Estimates from a network trained on simulations for materials that may not exist (not first-principles results).

Compound	Space group	Functional	Hole effective mass [m_0]
triclinic Fe2Ni2Y4Sr2O13	P-1, #2	ML-r2SCAN+U	1.2
tetragonal TaLaNaCsO5	P4/nmm, #129	ML-r2SCAN	2.8
Y2ZnRhO6	P21/c	ML-r2SCAN	5
orthorhombic Li2AgRbBr4	I222, #23	ML-r2SCAN+rVV10	1.9